Rough figures, taken from calculations and perturbed at random

Crystal, Space group, Case, Theory, Remark, Result
low quartz (SiO2), -, substitutional Mg on the Si site in the first coordination shell of the N-on-O substitution, approximate HSE06, Mg_Si–N_O can rearrange into a lower defect, binding energy of the pair in charge state -1 1.86 eV
2H-MoS2, -, Nb on Mo's site next to a vacancy of S, approximate HSE06, -, binding energy at E_F = the valence band's top 0.17 eV
bixbyite Y2O3, -, nearest-neighbor pair of N at an O site and substitutional F on the O sublattice, approximate HSE06, -, binding energy (positive if they attract) (F_O(+1) + N_O(-1) → F_O–N_O(0)) 0.64 eV
hexagonal GaN, -, As_N substitutional defect adjacent to C occupying one N site, approximate HSE06, -, binding energy associated with As_N(+1) + C_N(0) → As_N–C_N(+1) 0.88 eV
β-Si3N4, -, Hf_Si-P_Si complex, approximate HSE06, -, binding energy of the pair in charge state -1 1.2 eV
beta-Ga2O3, C2/m, Ca on Ga's site next to Fe on Ga's site, approximate HSE06, -, complex binding energy with E_F at the host's own trapped hole's level 0.55 eV
baddeleyite-type HfO2, -, Nb on Hf's site next to a vacancy of O, approximate HSE06, -, binding energy (positive if they attract) (Nb_Hf(0) + v_O(+1) → Nb_Hf–v_O(+1)) 0.61 eV
wurtzite ZnO, -, substitutional N on the O site and substitutional Ag on the Zn site on neighbouring sites, approximate HSE06, -, "binding energy, neutral complex from neutral partners 0.72 eV"
theta-Al2O3, C2/m, first-neighbour pair formed by the H_i defect and one H atom in an interstitial position, approximate HSE06, -, "energy lowering upon pairing, H_i(-1) + H_i(+1) → H_i–H_i(0) 1.26 eV"
bulk 2H-WS2, -, nitrogen at a sulfur site next to a H_i interstitial, approximate HSE06, -, binding energy (positive if they attract) (Fermi level at the valence band's top) 2.42 eV
silicon, -, 1NN complex of substitutional C on the Si site with the Pt_Si substitutional defect, approximate HSE06, -, pair binding energy (C_Si(0) + Pt_Si(-1) → C_Si–Pt_Si(-1)) 0.45 eV
4H-SiC, -, N_i defect and N at a site normally held by C side by side, approximate HSE06, N_i can rearrange into a lower defect, "complex binding energy, N_C(+1) + N_i(+1) → N_C–N_i(+2) -0.49 eV"
monoclinic ZrO2, -, complex of calcium substituting for zirconium and substitutional calcium on the zirconium sublattice, approximate HSE06, the host may rearrange around Ca_Zr–Ca_Zr(0); the host may rearrange around Ca_Zr(0), binding energy of the neutral pair 0.18 eV
"Hf0.5Zr0.5O2 in hafnia's polar orthorhombic form, with Hf and Zr in alternate (001) planes", -, Si on Hf's site next to interstitial H, approximate HSE06, -, binding energy in the neutral charge state 1.37 eV
wurtzite AlN, -, C on N's site next to Zn on Al's site, approximate HSE06, -, binding energy of the complex formed via C_N(0) + Zn_Al(-1) → C_N–Zn_Al(-1) 0.23 eV
"hafnon, HfSiO4", -, F_O substitutional defect directly beside F at a site normally held by O, approximate HSE06, F_O–F_O(0) has rearranged away from the named sites; the host may rearrange around F_O–F_O(0); the host may rearrange around F_O(-1), binding energy (positive if they attract) (F_O(-1) + F_O(+1) → F_O–F_O(0)) 1.74 eV
bixbyite Sc2O3, -, F on O's site next to Si on Sc's site, approximate HSE06, -, binding energy (Fermi level at the conduction band's bottom) 1.03 eV
bixbyite In2O3, -, Mo on the In sublattice and Al occupying one In site side by side, approximate HSE06, -, binding energy (positive if they attract) (Al_In(0) + Mo_In(+3) → Al_In–Mo_In(+3)) 0.06 eV
MgO, Fm-3m, "complex of Ti in place of one Mg atom and an extra, interstitial H atom", approximate HSE06, -, "binding energy, neutral complex from neutral partners 2.63 eV"
InGaZnO4, P2/m, "nearest-neighbour configuration of a vacant In site and Ga at a site normally held by Zn, an ordered alloy", approximate HSE06, Ga_Zn–v_In(0) can rearrange into a lower defect; Ga_Zn–v_In can rearrange into a lower defect; the host may rearrange around v_In(0), binding energy in the neutral charge state 1.7 eV
bulk hexagonal BN, -, C on B's site next to a vacancy of N, approximate HSE06, C_B–v_N can rearrange into a lower defect, binding energy associated with C_B(-1) + v_N(-1) → C_B–v_N(-2) 3.92 eV
fluorite CaF2, -, Ca vacancy beside a La_Ca substitution, approximate HSE06, the host may rearrange around La_Ca–v_Ca(+2); a lower state of La_Ca–v_Ca(+2) may be missing; the host may rearrange around v_Ca(+1); a lower state of v_Ca(+1) may be missing, binding energy with the Fermi level at the host's own trapped hole's level -0.02 eV
bulk 2H-WSe2, -, nearest-neighbour pair of a vacant Se site and Ta on the W sublattice, approximate HSE06, -, "binding energy, neutral complex from neutral partners 0.32 eV"
zinc-blende ZnSe, -, Al on Zn's site next to a vacancy of Zn, approximate HSE06, the host may rearrange around Al_Zn–v_Zn(+1), binding energy (positive if they attract) (Al_Zn(+1) + v_Zn(0) → Al_Zn–v_Zn(+1)) 0.48 eV